Surrogate-model predictions

crystal	space group	case	theory	result
rhombohedral LaAlO3	-	nearest-neighbour pair of Y substituting for La and the Ti_Al substitutional defect	ML-HSE06	charge-neutral pair binding energy 0.06 eV
cuprite Cu2O	-	La on Cu's site next to Ti on Cu's site	estimated HSE06	binding energy (positive if they attract) (La_Cu(0) + Ti_Cu(+1) → La_Cu–Ti_Cu(+1)) 0.42 eV
α-quartz SiO2	-	Br_O substitution paired with F in place of one O atom	surrogate HSE06	reaction energy gain for Br_O(+1) + F_O(-1) → Br_O–F_O(0) 2.53 eV
wurtzite GaN	P63mc	vacant N site and one Li atom in an interstitial position on neighbouring sites	surrogate HSE06	pair binding energy at total charge 0 1.29 eV
cubic Sc2O3	Ia-3	F on O's site next to interstitial vanadium (V, which isn't a vacancy)	surrogate DFT-HSE06	association energy ((F_O–vanadium_i)[+1] from F_O[+1] + vanadium_i[0], positive means attraction) 0.22 eV
α-Al2O3	-	Be on Al's site next to interstitial Be	ML-estimated HSE06	energy released by the reaction Be_Al(+1) + Be_i(+2) → Be_Al–Be_i(+3) 0.05 eV
2H-MoS2	-	substitutional C on the S sublattice next to an extra, interstitial Be atom	ML-predicted HSE06	complex binding energy, C_S(-1) + Be_i(+1) → C_S–Be_i(0) 3.2 eV
hexagonal La2O3	-	Al_La-Se_O complex	surrogate HSE06	energy lowering upon pairing, Al_La(+1) + Se_O(+6) + h⁺ → Al_La–Se_O(+8) 1.67 eV
fluorite CaF2	-	nearest-neighbour pair of a single F interstitial and substitutional Ba on the Ca site	surrogate HSE06	binding energy of the complex formed via Ba_Ca(0) + F_i(-1) → Ba_Ca–F_i(-1) 0.38 eV
silicon	-	first-neighbour pair formed by Fe at an interstitial site and the N interstitial	surrogate HSE06	binding energy for E_F pinned at the valence band's top 0.77 eV
crystalline InGaZnO4, with Ga and Zn ordered in rows	-	Ba on Zn's site next to O on In's site	estimated HSE06	binding energy for all-neutral constituents 1.19 eV
monoclinic ZrO2	P21/c	Ta on Zr's site next to Ta on Zr's site	ML-estimated HSE06	binding energy (positive if they attract) (between neutral defects) 0.16 eV